Machine-learning estimates, not calculations

Calculations on a vacancy left by a missing Zr atom and the Sr_Hf substitutional defect side by side in Hf0.5Zr0.5O2 in hafnia's polar orthorhombic form, with Hf and Zr in alternate (001) planes with ML-estimated HSE06 yield an energy released by the reaction Sr_Hf(-2) + v_Zr(-2) → Sr_Hf–v_Zr(-4) of 0.48 eV.
Calculations on the -1 state of N_O + V_O complex in HfO2 (monoclinic) with estimated r2SCAN yield a rate-limiting migration barrier of 3.01 eV.